Surrogate-model predictions

cubic SrS(100)/tetragonal PdS(001) stack by ML-estimated r2SCAN+rVV10 => work of separation 0.94 J/m²
C40 NbGe₂(0001)/hexagonal C(0001) stack by ML-estimated r2SCAN+rVV10 => work of separation 0.54 J/m²
cubic ZnGa₂O₄(100)/monoclinic NdSe₂(100) stack by ML-estimated r2SCAN+rVV10 => work of separation 1.57 J/m²
orthorhombic ScSi(001)/tetragonal W₅Si₃(100) stack by ML-estimated r2SCAN+rVV10 => work of separation 2.2 J/m²